Learned estimates of DFT results for possibly hypothetical materials (not simulated directly).

Formula	Symmetry	Theory	Maximum polar LO phonon wavenumber [cm⁻¹]
ordered Zn$_{0.5}$Cd$_{0.5}$S	No. 122	ML-r2SCAN+rVV10 and r2SCAN	333
GeSn$_2$O$_6$	No. 15	ML-r²SCAN	904